{"compound": "AgCd2F5", "space_group": "Cmcm", "method": "ML-r2SCAN shifted to the HSE06 gap", "birefringence at 589 nm": 0.0195}
{"compound": "TlGdMo2O8", "space_group": "P4/nnc", "method": "ML-r2SCAN shifted to the HSE06 gap", "birefringence at 589 nm": 0.0228}
{"compound": "C₁₆H₂₄N₆O₁₀", "space_group": "P1̄, #2", "method": "ML-r2SCAN+rVV10 shifted to the HSE06 gap", "birefringence at 589 nm": 0.43}
{"compound": "Fr₃NaTi₂Zn₂O₈", "space_group": "P2₁/c, #14", "method": "ML-r2SCAN shifted to the HSE06 gap", "birefringence at 589 nm": 0.032}
{"compound": "FePdBr₆", "space_group": "P3̄1m, #162", "method": "ML-r2SCAN+U+rVV10 shifted to the HSE06 gap", "birefringence at 589 nm": 0.69}
{"compound": "CsScGeSe₃", "space_group": "P2₁/m, #11", "method": "ML-r2SCAN+rVV10 shifted to the HSE06 gap", "birefringence at 589 nm": 1.22}
{"compound": "Na₂Sr₂HfP₂O₁₀", "space_group": "P1̄, #2", "method": "ML-r2SCAN shifted to the HSE06 gap", "birefringence at 589 nm": 0.025}
{"compound": "C₁₈H₁₀N₂S₂", "space_group": "Pmn2₁, #31", "method": "ML-r2SCAN+rVV10 shifted to the HSE06 gap", "birefringence at 589 nm": 0.62}
{"compound": "Y₆MnSn₂S₁₄", "space_group": "P3, #143", "method": "ML-r2SCAN shifted to the HSE06 gap", "birefringence at 589 nm": 0.030}
{"compound": "PbC₆O₂N₆H₈", "space_group": "C2/m, #12", "method": "ML-r2SCAN+rVV10 shifted to the HSE06 gap", "birefringence at 589 nm": 0.31}
{"compound": "RbMgAlF6", "space_group": "Imma", "method": "ML-r2SCAN shifted to the HSE06 gap", "birefringence at 589 nm": 0.0034}
{"compound": "PbP3O9", "space_group": "P-1", "method": "ML-r2SCAN shifted to the HSE06 gap", "birefringence at 589 nm": 0.164}
{"compound": "O12H12BiCl3N2", "space_group": "P3", "method": "ML-r2SCAN shifted to the HSE06 gap+SOC", "birefringence at 589 nm": 0.027}
{"compound": "Na₂In₂GeTe₆", "space_group": "Cc, #9", "method": "ML-r2SCAN+rVV10 shifted to the HSE06 gap", "birefringence at 589 nm": 0.27}
{"compound": "Rb₂LiTaO₄", "space_group": "Fddd, #70", "method": "ML-r2SCAN+rVV10 shifted to the HSE06 gap", "birefringence at 589 nm": 0.0225}
{"compound": "O12H12BiBr3N2", "space_group": "P-1", "method": "ML-r2SCAN shifted to the HSE06 gap+SOC", "birefringence at 589 nm": 0.108}